Rough figures, taken from calculations and perturbed at random

We ran approximate HSE on the S-F pair (S$_{O}$–F$_{i}$) in monoclinic hafnium(IV) oxide (P2$_{1}$/c, no. 14) (remark: S_O–F_i(+5) can rearrange into a lower defect; the host may rearrange around S_O–F_i(+5); S_O–F_i(+5) may not be converged; S_O–F_i(+3) can rearrange into a lower defect; S_O–F_i can rearrange into a lower defect; the host may rearrange around S_O–F_i(+3)) and found that its transition level above valence band (+5/+3) is 1.24 eV.